Estimates for ideal, clean interfaces

According to ML-r2SCAN+rVV10, a film of α-Th(100) on cubic YSe(100) has a work of separation W_sep of 1.29 J m-2.

At the ML-r2SCAN+rVV10 level, Cmcm ScSi(010) on Fm-3m K2Te(110) (remark: this method failed a lab check: work of separation) shows a work of separation W_sep of 0.58 J m-2.

According to ML-r2SCAN+rVV10, a film of monoclinic Nb6C5(021) on cubic KZnF3(110) (remark: this method failed a lab check: work of separation) has a work of separation W_sep of 1.4 J m-2.

According to ML-r2SCAN+rVV10, Pm-3m AuZn(100) on Fm-3m PtIn2(111) has a work of separation W_sep of 1.94 J m-2.

According to ML-r2SCAN+rVV10, a film of trigonal Ag2F(10-10) on tetragonal Sn(100) has a work of separation W_sep of 1.31 J m-2.

According to ML-r2SCAN+rVV10, F-43m SiC(111)B on P63/mmc GaS(0001) has a work of separation W_sep of 0.48 J m-2.

According to ML-r2SCAN+rVV10, a film of hexagonal Na3P(10-10) on monoclinic HfS3(001) has a work of separation W_sep of 0.38 J m-2.

According to ML-r2SCAN+rVV10, a film of cubic BAs(100) on cubic LaP(100) has a work of separation W_sep of 1.25 J m-2.

At the ML-r2SCAN+rVV10 level, a film of orthorhombic BaPd(010) on zircon-type NbBO4(110) (remark: this method failed a lab check: work of separation) shows a work of separation W_sep of 1.07 J m-2.

At the ML-r2SCAN+rVV10 level, a film of cubic SiC2N4(100) on cubic Ca3BiN(100) shows a work of separation W_sep of 1.02 J m-2.

According to ML-r2SCAN+rVV10, a film of bcc Nb(110) on hexagonal Co(10-11) has a work of separation W_sep of 4.68 J m-2.

At the ML-r2SCAN+rVV10 level, a film of InSe(0001) (P63/mmc) on scheelite-type SrZnF4(101) shows a work of separation W_sep of 0.3 J m-2.

According to ML-r2SCAN+rVV10, a film of cubic ZrRh3(100) on cubic AuZn(111) has a work of separation W_sep of 3.82 J m-2.

According to ML-r2SCAN+rVV10, Pm-3n Mo3Si(111) on I41md TaAs(001) has a work of separation W_sep of 4.98 J m-2.

According to ML-r2SCAN+rVV10, Fd-3m Bi2Ir2O7(111) on Fm-3m Cs2SnCl6(111) (remark: this method failed a lab check: work of separation) has a work of separation W_sep of 0.73 J m-2.

At the ML-r2SCAN+rVV10 level, P6/mmm ThIr5(10-10) on Fd-3m Ge(110) (remark: this method failed a lab check: work of separation) shows a work of separation W_sep of 3.53 J m-2.

At the ML-r2SCAN+rVV10 level, a film of hexagonal TiSe(10-10) on TiO2(100) (P42/mnm) (remark: this method failed a lab check: work of separation) shows a work of separation W_sep of 0.88 J m-2.

At the ML-r2SCAN+rVV10 level, a film of TaN(11-20) (P-62m) on cubic HfPdSn(100) (remark: this method failed a lab check: work of separation) shows a work of separation W_sep of 2.6 J m-2.

At the ML-r2SCAN+rVV10 level, P6/mmm YSi2(10-11) on P6/mmm HfB2(0001) shows a work of separation W_sep of 3.86 J m-2.

At the ML-r2SCAN+rVV10 level, a film of cubic TbHg(111) on cubic YH2(110) shows a work of separation W_sep of 1.94 J m-2.

At the ML-r2SCAN+rVV10 level, a film of hexagonal Ta4AlC3(0001) on cubic RuAl(111) shows a work of separation W_sep of 5.12 J m-2.

According to ML-r2SCAN+rVV10, a film of cubic BeSe(111)A on cubic Rb2PtCl6(111) has a work of separation W_sep of 0.7 J m-2.

According to ML-r2SCAN+rVV10, Fm-3m InTe(110) on Fd-3m Si(110) (remark: this method failed a lab check: work of separation) has a work of separation W_sep of 1.45 J m-2.

According to ML-r2SCAN+rVV10, P6/mmm YSi2(10-11) on Fd-3m YRh2(100) has a work of separation W_sep of 3.57 J m-2.